Machine-learning estimates, not calculations

Task: estimate the ML-estimated r2SCAN+rVV10 result for the tetragonal PdHg(101)/tetragonal Ba2OTe(001) interface (remark: this method failed a lab check: work of separation).
Answer: work of separation per unit area 0.73 J m⁻²

Q: What does ML-estimated r2SCAN+rVV10 give for P-4m2 InGaSb2(100) [zincblende (110)] on Fddd SrN6(001)?
A: The work of separation per unit area is 0.33 J m⁻².

Task: estimate the ML-estimated r2SCAN+rVV10 result for the tetragonal Mo2B(211)/cubic Cu3TaSe4(100) interface (remark: this method failed a lab check: work of separation).
Answer: work of separation per unit area 1.65 J m⁻²

Task: estimate the ML-estimated r2SCAN+rVV10 result for the cubic LaS(100)/TiSi2(010) (Fddd) interface.
Answer: work of separation per unit area 1.57 J m⁻²

Q: What does ML-estimated r2SCAN+rVV10 give for the CsCl-type TmTl(110)/cubic MgSe(100) interface (remark: this method failed a lab check: work of separation)?
A: The work of separation per unit area is 0.96 J m⁻².

Task: estimate the ML-estimated r2SCAN+rVV10 result for the Pd(001)–SrO-terminated SrTiO3(001) (cubic perovskite structure) interface (remark: this method failed a lab check: a work of adhesion's change between two substrates).
Answer: interface separation energy 1.18 J m⁻²

Task: estimate the ML-estimated r2SCAN+rVV10 result for F-43m ZnTe(100) on F-43m GaN(110).
Answer: work of separation per unit area 1 J m⁻²

Q: What does ML-estimated r2SCAN+rVV10 give for the Pd(001)–NaTaO3(010) (orthorhombic perovskite structure) interface (remark: this method failed a lab check: a work of adhesion's change between two substrates)?
A: The interface separation energy is 0.79 J m⁻².

Q: What does ML-estimated r2SCAN+rVV10 give for the V(110)–Ga-terminated Ti2GaC(0001) (211 MAX structure) interface (remark: this method has passed no lab check, and failed one on pairs that react)?
A: The interface separation energy is 4.05 J m⁻².

Q: What does ML-estimated r2SCAN+rVV10 give for the tetragonal ZrS(001)/anti-ThCr2Si2-type Gd2BiO2(101) interface?
A: The work of separation per unit area is 0.93 J m⁻².

Q: What does ML-estimated r2SCAN+rVV10 give for the Ga(010)–SnO2-terminated BaSnO3(001) (cubic perovskite structure) interface (remark: this method failed a lab check: a work of adhesion's change between two substrates)?
A: The interface separation energy is 1.63 J m⁻².

Task: estimate the ML-estimated r2SCAN+rVV10 result for Im-3m Ta(110) on P-3m1 Nd2O2Se(0001) (remark: this method failed a lab check: work of separation).
Answer: work of separation per unit area 1.95 J m⁻²

Q: What does ML-estimated r2SCAN+rVV10 give for the bcc Li(111)/bcc Na(110) interface?
A: The work of separation per unit area is 0.61 J m⁻².

Task: estimate the ML-estimated r2SCAN+rVV10 result for the orthorhombic Cu3Sn(001)/bcc Na(100) interface.
Answer: work of separation per unit area 1.31 J m⁻²

Task: estimate the ML-estimated r2SCAN+rVV10 result for the cubic SrF2(111)/ε-ZnO2H2(001) interface.
Answer: work of separation per unit area 0.62 J m⁻²

Q: What does ML-estimated r2SCAN+rVV10 give for the Sr(001)–YPO4(100) (zircon structure) interface (remark: this method failed a lab check: a work of adhesion's change between two substrates)?
A: The interface separation energy is 0.76 J m⁻².

Task: estimate the ML-estimated r2SCAN+rVV10 result for the In(101)–NbO(110) (niobium monoxide structure) interface (remark: this method has passed no lab check, and failed one on pairs that react).
Answer: interface separation energy 2.15 J m⁻²

Q: What does ML-estimated r2SCAN+rVV10 give for P4/mmm BaNb4O6(100) on Pnma SrNbO3(010)?
A: The work of separation per unit area is 3.73 J m⁻².

Q: What does ML-estimated r2SCAN+rVV10 give for the cubic Ge(100)/cubic SrF2(110) interface?
A: The work of separation per unit area is 0.47 J m⁻².

Q: What does ML-estimated r2SCAN+rVV10 give for the L10 MnPt(001)/tetragonal TaP(001) interface?
A: The work of separation per unit area is 4.59 J m⁻².

Task: estimate the ML-estimated r2SCAN+rVV10 result for the anti-ThCr2Si2-type La2BiO2(101)/CrB-type NiB(111) interface.
Answer: work of separation per unit area 1.9 J m⁻²

Task: estimate the ML-estimated r2SCAN+rVV10 result for the cubic ZrB12(100)/monoclinic Pd7Se2(10-1) interface.
Answer: work of separation per unit area 3.47 J m⁻²

Task: estimate the ML-estimated r2SCAN+rVV10 result for the monoclinic Nb2Se(001)/cubic Fe(110) interface.
Answer: work of separation per unit area 2.43 J m⁻²

Q: What does ML-estimated r2SCAN+rVV10 give for the cubic Co2MnSi(111)/fcc Rh(110) interface?
A: The work of separation per unit area is 4.86 J m⁻².

Task: estimate the ML-estimated r2SCAN+rVV10 result for the orthorhombic Ni2Ge(100)/tetragonal MnIr(112) interface.
Answer: work of separation per unit area 3.82 J m⁻²

Task: estimate the ML-estimated r2SCAN+rVV10 result for the tetragonal NbPd3(101)/rhombohedral FeBO3(0001) interface (remark: this method failed a lab check: work of separation).
Answer: work of separation per unit area 2.78 J m⁻²

Task: estimate the ML-estimated r2SCAN+rVV10 result for the tetragonal Mn2Au(103)/fcc Au(100) interface.
Answer: work of separation per unit area 2.73 J m⁻²

Q: What does ML-estimated r2SCAN+rVV10 give for the monoclinic XeF4(10-2)/tetragonal Si3Ge(110) [diamond structure (100)] interface?
A: The work of separation per unit area is 3.91 J m⁻².

Task: estimate the ML-estimated r2SCAN+rVV10 result for the cubic PbSe(111)/hexagonal ZnS(0001)B interface.
Answer: work of separation per unit area 0.34 J m⁻²

Task: estimate the ML-estimated r2SCAN+rVV10 result for the tetragonal ZrSiSe(001)/fcc Co(110) interface.
Answer: work of separation per unit area 1.53 J m⁻²

Q: What does ML-estimated r2SCAN+rVV10 give for the AgMg(110)–W-terminated WC(0001) (tungsten carbide structure) interface (remark: this method has passed no lab check, and failed one on pairs that react)?
A: The interface separation energy is 3.14 J m⁻².

Task: estimate the ML-estimated r2SCAN+rVV10 result for the tetragonal Mo2B(101)/MoSi2-type OsAl2(001) interface (remark: this method failed a lab check: work of separation).
Answer: work of separation per unit area 4.01 J m⁻²